formula & space group & theory & predicted minimum direct band gap with spin-orbit coupling [eV] \\
\hline
Ba3SnTe4 & Cmmm & ML-HSE06 hybrid DFT & 2.1 \\
Ga3O14Pb3SbSi2 & P321 & ML-r2SCAN meta-GGA & 3.5 \\
GaInSr2Te5 & Cmc21 & ML-r²SCAN+rVV10 & 0.7 \\
CaCoSeTe & P21/c & ML-r²SCAN+rVV10 & 0.6 \\